{"compound": "amorphous SiO2/HfO2 with an oxide layer of 75% Sr and 25% Dy", "method": "ML-r2SCAN meta-GGA", "remark": "a learned potential made the glass; this method failed a lab check; the HfO2 is largely crystalline", "ΔVth [V]": -1.004}
{"compound": "RuSn2AgHf6", "space_group": "Cm, monoclinic", "method": "ML-r2SCAN meta-GGA", "average linear thermal expansivity at T = 300 K [10⁻⁶/K]": 8.4}
{"compound": "C12H36AgAsI12N4", "space_group": "P-1, triclinic", "method": "ML-r2SCAN+rVV10", "conduction-band effective mass [m₀]": 1.86}
{"compound": "TaRu/H-terminated diamond(111) Schottky contact", "method": "ML-r2SCAN meta-GGA", "energy per unit interface area [J/m^2]": 1.02}